ML estimates.

- Gd2(CN2)NCl (space group Cmmm): ML-HSE06 hybrid DFT estimated E_gap 2.8 eV
- SrIn10Ag2Sn3Se20 (space group C2): ML-HSE06 hybrid DFT estimated E_gap 1.5 eV
- KNiYCl6 (space group P312): ML-HSE06 hybrid DFT estimated E_gap 4.8 eV
- Tl2GeTe3O12 (space group R-3m): ML-HSE06 hybrid DFT estimated E_gap 3.0 eV
- Tb2MnSeO6F2 (space group P2_1/m): ML-HSE06 hybrid DFT (remark: 4f levels left out) estimated E_gap 4.5 eV
- FrOs2Se6 (space group Fd-3m): ML-HSE06 hybrid DFT estimated E_gap 0.0 eV
- RbAlGeO4 (space group P31c): ML-HSE06 hybrid DFT estimated E_gap 5.7 eV
- CdRhAs (space group I212121): ML-HSE06+D3 estimated E_gap 0.0 eV